However they are worded, all statements below give machine-learned estimates of the named method's results, not calculations or measurements. Some random noise has been added.

Within ML-estimated HSE, the binding energy (positive if they attract) (between neutral defects) for a complex of a substitutional nitrogen impurity at the oxygen site and a substitutional hydrogen impurity at the oxygen site (NO–HO) in cassiterite (tin dioxide) comes to about 0.5 eV.
ML-estimated HSE binding energy (positive if they attract) (between neutral defects) for P on O's site next to P on O's site in monoclinic ZrO2 (P21/c): 1.1 eV.
Applied to a Hf–N defect pair (Hf_Ga–Nᵢ) in beta-Ga₂O₃ (C2/m), ML-estimated HSE gives the pairing energy (neutral pair from neutral constituents, isolated defects minus complex) as 2.5 eV.
Note that the ML-estimated HSE binding energy E_b (neutral defects, energy cost of separating the pair) for Pd in an interstitial position next to a P-for-Se substitution in ZnSe is about 2.1 eV.
The ML-estimated HSE prediction for the pair binding energy for neutral pair from neutral constituents (> 0 is attractive) of the vacancy-Bi pair (VO–BiO) in α-tin(II) oxide is about 1.28 eV.
Based on ML-estimated HSE, the binding energy of the complex for neutral pair from neutral constituents (energy cost of separating the pair) for Cl on O's site next to interstitial Hf in Si2N2O (Cmc21) is estimated at about 0.2 eV.
When the defect formed when the Mo vacancy captures an adsorbed Fe atom in single-layer MoS2 is treated with ML-estimated HSE, the neutral-state binding energy is 5.8 eV.
Question: For Se on O's site next to Ti on Al's site in α-Al2O3 (R-3c), what is the binding energy E<sub>b</sub> (neutral pair from neutral constituents, energy cost of separating the pair) in ML-estimated HSE? Answer: about -0.1 eV.
Based on ML-estimated HSE, the binding energy (positive if they attract) (between neutral defects) for the Ag_Mg–N_i complex in magnesium monoxide is estimated at 1.4 eV.
For a system consisting of a tungsten–gold defect pair (W<sub>Ga</sub>–Au<sub>i</sub>) in gallium antimonide-I, the ML-estimated HSE binding energy (positive if they attract) (between neutral defects) is about 1.0 eV.
For the Nᵢ–Va(As) pair in cubic GaAs, we find the ML-estimated HSE binding energy E_b (positive = bound) for neutral pair from neutral constituents to be 4.50 eV.
In the case of a Sc vacancy next to F incorporated on the O sublattice (V$_{Sc}$–F$_{O}$) in C-type Sc$_{2}$O$_{3}$, the binding energy (positive if they attract) (between neutral defects) from ML-estimated HSE is 4.92 eV.
For the binding energy (positive if they attract) (between neutral defects) for the Sᵢ–Auᵢ complex in α-SnO, the ML-estimated HSE value is 0.2 eV.
For a pair made of a Co-on-Be substitution and a Ni-on-Be substitution in bromellite (beryllium oxide), the complex binding energy for neutral defects (energy released on pairing) at the ML-estimated HSE level of theory is 2.9 eV.
